{"compound": "SrZnOSe", "space_group": "#19", "method": "ML-r2SCAN+SOC", "Eg (r2SCAN+SOC) [eV]": 2.58}
{"compound": "C18H24N6O6S2", "space_group": "P-1", "method": "ML-r2SCAN+SOC", "Eg (r2SCAN+SOC) [eV]": 2.67}
{"compound": "ordered CaSe0.2S0.8", "space_group": "#12", "method": "ML-r2SCAN+SOC", "Eg (r2SCAN+SOC) [eV]": 2.57}
{"compound": "magnesium gallium fluoride MgGaF3", "space_group": "#160", "method": "ML-r2SCAN+SOC", "Eg (r2SCAN+SOC) [eV]": 3.90}
{"compound": "RbYGeTe4", "space_group": "#11", "method": "ML-r2SCAN+SOC", "Eg (r2SCAN+SOC) [eV]": 0.58}
{"compound": "TiNbAl3HN5", "space_group": "#82", "method": "ML-r2SCAN+SOC", "Eg (r2SCAN+SOC) [eV]": 0.45}
{"compound": "SrSiO2(OH)2", "space_group": "Fdd2", "method": "ML-r2SCAN+SOC", "Eg (r2SCAN+SOC) [eV]": 5.76}
{"compound": "calcium indium arsenide Ca5In2As6", "space_group": "#55", "method": "ML-r2SCAN+SOC", "Eg (r2SCAN+SOC) [eV]": 0.48}
{"compound": "YOF", "space_group": "Pbca", "method": "ML-r2SCAN+SOC", "Eg (r2SCAN+SOC) [eV]": 5.80}
{"compound": "BiClF2", "space_group": "Cmcm", "method": "ML-r2SCAN+SOC", "Eg (r2SCAN+SOC) [eV]": 3.29}
{"compound": "KTlGeSeS2", "space_group": "C2/m", "method": "ML-r2SCAN+SOC", "Eg (r2SCAN+SOC) [eV]": 1.85}
{"compound": "MnCr2Se2S2", "space_group": "F-43m", "method": "ML-r2SCAN+SOC", "Eg (r2SCAN+SOC) [eV]": 1.09}